Formula & Symmetry & Theory & Energy of formation [eV per atom] \\
\hline
IrO$_{6}$Sr$_{2}$Ti & No. 225 & ML-HSE06 hybrid DFT & -2.49 \\